{"formula": "Ga4Pd3IrSr2", "sg": "P-4m2", "case": "(Ga_Pd + Pd_Ga) defect complex, charge: 0", "xc": "ML-r2SCAN", "energy to exchange two nearby atoms [eV]": 0.60}